B₆C₄GaTa₃Zr₄ (space group P2/m); ML-r²SCAN; predicted energy band gap 0.00 eV